Estimates for ideal, clean interfaces

Within estimated r2SCAN+rVV10, P63/mmc Ti2GaN(10-10) on P42/mnm RuO2(100) is found to have a work of interfacial separation of 2.85 J/m^2.
Within estimated r2SCAN+rVV10, a NbB2(10-11)/K2O(111) junction (remark: this method failed a lab check: work of separation) is found to have a work of interfacial separation of 0.57 J/m^2.
Within estimated r2SCAN+rVV10, a ZrIr3(111)/Sb(0001) junction is found to have a work of interfacial separation of 2.19 J/m^2.
Within estimated r2SCAN+rVV10, a TiIr3(111)/BaMoO3(111) junction is found to have a work of interfacial separation of 4.12 J/m^2.
Within estimated r2SCAN+rVV10, P-62m Pd2Si(10-10) on Pmmn Cu3Al(100) is found to have a work of interfacial separation of 3.11 J/m^2.
a ZrRh3(100)/BeO(0001)B junction was studied in estimated r2SCAN+rVV10 (remark: this method failed a lab check: work of separation), where its work of interfacial separation equals 1.51 J/m^2.
Within estimated r2SCAN+rVV10, a SrCaGe(100)/SrS(100) junction is found to have a work of interfacial separation of 0.62 J/m^2.
Within estimated r2SCAN+rVV10, a TmIn3(110)/KErTe2(10-14) junction (remark: this method failed a lab check: work of separation) is found to have a work of interfacial separation of 0.91 J/m^2.
P63/m Si3N4(10-10) on F-43m BP(110) was studied in estimated r2SCAN+rVV10, where its work of interfacial separation equals 2.22 J/m^2.
Within estimated r2SCAN+rVV10, Pm-3m YAg(110) on Pnma P2O5(100) (remark: this method failed a lab check: work of separation) is found to have a work of interfacial separation of 0.91 J/m^2.
Within estimated r2SCAN+rVV10, an AlB2-type YSi2(11-20)/RbHoS2(0001) junction (remark: this method failed a lab check: work of separation) is found to have a work of interfacial separation of 0.32 J/m^2.
Pm-3m VTc(100) on I4/mcm CsN3(101) was studied in estimated r2SCAN+rVV10 (remark: this method failed a lab check: work of separation), where its work of interfacial separation equals 0.94 J/m^2.
a 1T'-MoTe2(001)/RuSb2(110) junction was studied in estimated r2SCAN+rVV10 (remark: this method failed a lab check: work of separation), where its work of interfacial separation equals 0.38 J/m^2.
Within estimated r2SCAN+rVV10, Ru(0001) on WSi2(110) (remark: this method has passed no lab check, and failed one on pairs that react) is found to have a work of separation (WoS) of 4.98 J/m^2.
Within estimated r2SCAN+rVV10, TiAl(101) on BeO(10−10) (remark: this method failed a lab check: a work of adhesion's change between two substrates) is found to have a work of separation (WoS) of 0.72 J/m^2.
a Nb2Se(100)/BaZnF4(010) junction was studied in estimated r2SCAN+rVV10 (remark: this method failed a lab check: work of separation), where its work of interfacial separation equals 0.51 J/m^2.
Within estimated r2SCAN+rVV10, P21/m TaSe3(001) on Fm-3m Co2FeAl(110) is found to have a work of interfacial separation of 1.75 J/m^2.
Fm-3m Ir(100) on P-6m2 WC(10-11) was studied in estimated r2SCAN+rVV10, where its work of interfacial separation equals 6.05 J/m^2.
Within estimated r2SCAN+rVV10, a Hf5Te4(110)/Mo(111) junction is found to have a work of interfacial separation of 2.09 J/m^2.
an YSi(010)/NbAu2(10-10) junction was studied in estimated r2SCAN+rVV10, where its work of interfacial separation equals 2.78 J/m^2.
Within estimated r2SCAN+rVV10, a Pt2Si(101)/Ta2Te3(20-1) junction is found to have a work of interfacial separation of 0.94 J/m^2.
Within estimated r2SCAN+rVV10, a TiAl3(101)/NbSb2(20-1) junction is found to have a work of interfacial separation of 2.44 J/m^2.
Within estimated r2SCAN+rVV10, I4/mcm Mo5Ge3(110) on Pm-3m Rb3AuO(110) (remark: this method failed a lab check: work of separation) is found to have a work of interfacial separation of 0.89 J/m^2.
a Nb21S8(100)/Rh(110) junction was studied in estimated r2SCAN+rVV10, where its work of interfacial separation equals 4.42 J/m^2.